Surrogate-model predictions

monoclinic hafnium dioxide, defect pair of the O self-interstitial and Al substituting for Hf
functional: estimated HSE06 hybrid DFT
remark: shallow levels aren't counted
(+/0) level relative to the valence band maximum: 1.38 eV

4H-carborundum (space group P6₃mc, No. 186), defect pair of S substituting for Si and P substituting for C
functional: ML-estimated HSE06 hybrid DFT
remark: shallow levels aren't counted
(+/0) level relative to the valence band maximum: 3.05 eV

monoclinic ZrO2 (space group P21/c), Zr on O's site next to interstitial K
functional: estimated HSE06 hybrid DFT
remark: shallow levels aren't counted
(3+/2+) level relative to the valence band maximum: 3.42 eV

zinc-blende gallium(III) phosphide, defect pair of Nb substituting for Ga and Mg substituting for Ga
functional: ML-HSE06 hybrid DFT
E_b (positive means attraction) for Mg_Ga⁻ + Nb_Ga⁺ -> (Mg_Ga-Nb_Ga)⁰: 0.42 eV